Surrogate-model predictions

According to estimated r2SCAN+rVV10, Pm-3m TmAu(110) on P63/mcm Nb5N6(0001) has a work of separation of 2.3 J/m2.
At the estimated r2SCAN+rVV10 level, the Pd₂Ge(101̄0)/Ti₉Se₂(010) interface shows a work of separation of 3.06 J/m2.
At the estimated r2SCAN+rVV10 level, the cubic hafnium oxide (110)/cesium hexachloroplatinate (110) interface shows a work of separation of 0.44 J/m2.
According to estimated r2SCAN+rVV10, the scandium vanadate (101)/hafnium silicate (101) interface has a work of separation of 3 J/m2.
According to estimated r2SCAN+rVV10, the AgLaOS(001)/barium oxide (100) interface has a work of separation of 1.51 J/m2.
At the estimated r2SCAN+rVV10 level, the barium indate (100)/silver aluminate (101̄0) interface shows a work of separation of 1.36 J/m2.
According to estimated r2SCAN+rVV10, the strontium hafnate (101)/Sr₃Sn₂O₇(100) interface has a work of separation of 2.83 J/m2.
According to estimated r2SCAN+rVV10, P63/mmc LiO(10-12) on F-43m GaN(110) has a work of separation of 2.08 J/m2.